LiOsWO₆ (lithium osmium tungsten oxide) in R3, No. 146 | ML-HSE06 | estimated band-gap energy 1.6 eV
FrCoCe₂Se₄ (francium cobalt cerium selenide) in Cmcm, No. 63 | ML-HSE06 | estimated band-gap energy 1.4 eV
Li₂Tl₃NbO₈ (lithium thallium niobium oxide) in R3̄m, No. 166 | ML-HSE06 | estimated band-gap energy 2.4 eV
Zr₄H₃₀C₃₅S₃O₂ in P2₁, No. 4 | ML-HSE06 | estimated band-gap energy 2.6 eV
intermetallic WMn₂Cu in Fm3̄m, No. 225 | ML-HSE06 | estimated band-gap energy 0.0 eV
intermetallic La₃Pd₇Ir₂ in R3̄m, No. 166 | ML-HSE06 | estimated band-gap energy 0.0 eV
Cs₆TlSn₈Br₂₄ (cesium thallium tin bromide) in P1̄, No. 2 | ML-HSEsol | estimated band-gap energy 0.9 eV
BaSrBiO₄ (barium strontium bismuth oxide) in I4mm, No. 107 | ML-HSE06 | estimated band-gap energy 0.0 eV
Ca₅Mg₃Sn₂N₈ (calcium magnesium tin nitride) in Pca2₁, No. 29 | ML-GW (G0W0@r2SCAN) | estimated band-gap energy 2.6 eV
Fr2NaRhF6 in Fm-3m | ML-HSE06 | estimated band-gap energy 4.5 eV
AuSnO₃ (gold tin oxide) in Cmmm, No. 65 | ML-HSE06 | estimated band-gap energy 0.0 eV
Rb₂NaTaO₄ (rubidium sodium tantalum oxide) in Fmm2, No. 42 | ML-HSE06 | estimated band-gap energy 5.4 eV